Formula & Symmetry & Method & Debye temp. (from avg. phonon frequency) [K] \\
\hline
BeCdHg2S4 & Cmme, No. 67 & ML-r2SCAN & 398 \\
Mn23W6 & Fm-3m, No. 225 & ML-r2SCAN & 374 \\
Ba(NH3)(SiH4)2 & Pnma & ML-r2SCAN & 1952 \\
F6GeTi & R-3, No. 148 & ML-r²SCAN+U & 505 \\
NaSe2Tl & R-3m, No. 166 & ML-r2SCAN & 201 \\
AsCoMn & P-62m, No. 189 & ML-r2SCAN & 347 \\
AlBiSe3 & R3m, No. 160 & ML-r²SCAN+rVV10 & 283 \\
AgAs2C2S8Te3 & P1, No. 1 & ML-r²SCAN+rVV10 & 479 \\
InPuSe4 & P-1, No. 2 & ML-r2SCAN & 227 \\
CNZr2 & P4/mmm, No. 123 & ML-r2SCAN & 685 \\
Mg3Ag3Pt4 & I-43d & ML-r2SCAN & 267 \\
GeS2Sr2Te2 & P2_1/m, No. 11 & ML-r²SCAN+rVV10 & 279 \\
Cu2SiTe4Zn & I-42m, No. 121 & ML-r²SCAN+rVV10 & 286 \\
InO2Pd & R-3m, No. 166 & ML-r2SCAN & 589 \\
CdMgO4Zn2 & I-42m, No. 121 & ML-r2SCAN & 620 \\
magnesium tungsten oxide & P-1, No. 2 & ML-r2SCAN & 773 \\
Sr3Li3H8C12N15 & R-3m, No. 166 & ML-r²SCAN+rVV10 & 1486 \\
Ba3Bi2Hf3Ti2 & P-3m1, No. 164 & ML-r2SCAN & 194 \\
CaF12K6 & P1, No. 1 & ML-r2SCAN & 360 \\
Ga2N9NaW2 & Pba2, No. 32 & ML-r2SCAN & 882 \\
Ge2N2O2Sr & R3c, No. 161 & ML-r2SCAN & 756 \\
CuO6Se2Sr & C2/c, No. 15 & ML-r2SCAN & 651 \\
Ca6O8Th & Fm-3m, No. 225 & ML-r2SCAN & 543 \\
BaN2Ti & P6_3/mmc, No. 194 & ML-r2SCAN & 583 \\